# Surrogate-model predictions for known or invented materials (not first-principles results)

Compound & Space group & System & Method & Remark & Result \\
\hline
In0.3125Al0.6875As/In0.3125Al0.6875As0.125P0.875 on InP(001) & - & - & ML-HSE06 with spin–orbit coupling & this method failed a lab check & electron barrier from the first layer into the second -0.26 eV \\
melt-quenched amorphous Lu0.61Al0.39O1.5 & - & - & ML-r²SCAN with HSE06's shift & a learned potential made the glass; this method failed a lab check & estimated Tauc gap 5.33 eV \\
Sc3MgC & Pmmm & - & ML-r2SCAN & - & formation energy -0.35 eV/atom \\
BaCa7Co15BeP16 & Cm & - & ML-r2SCAN & - & estimated band gap 0.00 eV \\
HfNiIrAl & F-43m & - & ML-r2SCAN & - & shear modulus 67 GPa \\
Mg2SnO4 & I4/mmm & - & ML-r²SCAN+rVV10 & without LO-TO splitting & highest zone-center phonon 720 cm-1 \\
AcBiMgSiO6 & P2_1 & - & ML-r2SCAN & - & shear modulus 85 GPa \\
CuZn(110) on SrO-ended SrTiO3(001) (cubic perovskite structure) & - & - & ML-r²SCAN+rVV10 with HSE06 band edges & - & electron barrier 1.07 eV \\
β-Al0.25In0.5Ga1.25O3/β-In0.25Al0.75GaO3 heterojunction, coherently strained to (001)-oriented β-Ga2O3 & - & - & an ML model of a dielectric-dependent hybrid with spin–orbit coupling & this method failed a lab check & electron barrier from the first layer into the second 0.63 eV \\
cubic Cu3NbSe4(110)/monoclinic TaAs2(20-1) interface, lattice match 2 & - & - & ML-r²SCAN+rVV10 & this method failed a lab check & work of separation 0.88 J/m² \\
Os dissolved in Ni at 800 K & - & - & ML-r2SCAN & - & free energy of segregation to grain boundaries -0.15 eV \\
Ti2NbAl & Fm-3m & (100) surface & ML-RPBE & - & adsorption energy of C by RPBE 0.17 eV \\
monoclinic HfS3(001) grown on orthorhombic ScAlN2(110) [wurtzite (10-10)], lattice match 2 & - & - & ML-r²SCAN+rVV10 with HSE06 band edges & - & valence offset (film less substrate) -1.06 eV \\
orthorhombic MoO3(100) grown on cubic PbTe(100) & - & - & ML-r²SCAN+rVV10 with HSE06 band edges & - & valence offset (film less substrate) -2.99 eV \\
amorphous Te44Se56 & - & - & ML-r²SCAN with HSE06's shift & a learned potential made the glass; this method failed a lab check & estimated Tauc gap 0.79 eV \\
melt-quenched amorphous Ge0.96Nb0.04O2.02 & - & - & ML-r2SCAN & a learned potential made the glass & static dielectric constant 5.85 \\